Estimates for ideal, clean interfaces

Formula	Method	Remark	Work of separation per unit area [J/m²]
Pnnm FeAs2(001) on P63mc AlN(0001)A	ML-r2SCAN+rVV10	-	2.29
CoGe₂(110)/SrAg₅(101̄0) interface	ML-r2SCAN+rVV10	-	1.96
F-43m BeSe(100) on Fm-3m TbN(100)	ML-r2SCAN+rVV10	-	1.86
TiB(001)/MgO(100) interface	ML-r2SCAN+rVV10	this method failed a lab check: work of separation	2.2
Ni₂Si(100)/Zr₃AlN(001) interface	ML-r2SCAN+rVV10	-	4.04
Zr₃Te(110)/ZnGa₂Te₄(100) interface	ML-r2SCAN+rVV10	this method failed a lab check: work of separation	2.51
AuBr(001)/CuGaO₂(011̄2) interface	ML-r2SCAN+rVV10	-	0.31
Pnma TiB(101) on Cmce P(010)	ML-r2SCAN+rVV10	this method failed a lab check: work of separation	3.28
IrGe(001)/Ti₃InN(100) interface	ML-r2SCAN+rVV10	-	3.71
HfSi(001)/BaZnO₂(101̄0) interface	ML-r2SCAN+rVV10	this method failed a lab check: work of separation	2.66
TmMg(100)/Cr(111) interface	ML-r2SCAN+rVV10	-	2.95
ZrSi(001)/In(110) interface	ML-r2SCAN+rVV10	-	1.61
ZrS(001)/CaSe(100) interface	ML-r2SCAN+rVV10	this method failed a lab check: work of separation	0.43
P-3m1 Co2AlSi2(11-20) on Pm-3m Na3OCl(100)	ML-r2SCAN+rVV10	this method failed a lab check: work of separation	1.37
Al(100)/PrB₆(111) interface	ML-r2SCAN+rVV10	-	1.41
VIr₃(100)/MnPt(001) interface	ML-r2SCAN+rVV10	-	5.26